Formula	Symmetry	System	Functional	CBM depth below vacuum [eV]
LiMnF3	P-3c1, #165	(0001) facet, from the bulk band edges	ML-HSE06	0.74
BaMnSc2S5	Pbam	(130) surface, from the bulk band edges	ML-r2SCAN	3.45
Ba2SiSe4	P21/m, #11	(1 0 -1) facet, from the bulk band edges	ML-HSE06	1.53
ZnSiSb2	I-42d, #122	(1 1 0) facet, from the bulk band edges	ML-r2SCAN+rVV10	3.85
TlLiHfS3	Cmcm, #63	(0 1 0) facet, from the bulk band edges	ML-r2SCAN	2.97
Mg4PdO6	R-3c, #167	(11-20) facet, from the bulk band edges	ML-HSE06	2.51
La2NiSiO6	R-3, #148	(01-18) facet, from the bulk band edges	ML-HSE06	1.80
YbNi2O4	C2/c	(110) surface, from the bulk band edges	ML-r2SCAN	4.87